- CuLi$_7$Br$_8$ (Fm$\bar{3}$m): ML-DFT (r2SCAN) predicted E$_g$ 3.1 eV
- amorphous P49Zr43Mg8 oxide: ML-r²SCAN+rVV10 (remark: a learned potential made the glass) Young's modulus (Y) 77 GPa
- La3PtAu3 (Imm2): ML-DFT (r2SCAN) plasma frequency 3.4 eV
- Cd/GaN(10$\bar{1}$0) stack: ML-DFT (r2SCAN) areal energy density of the interface 1.4 J/m^2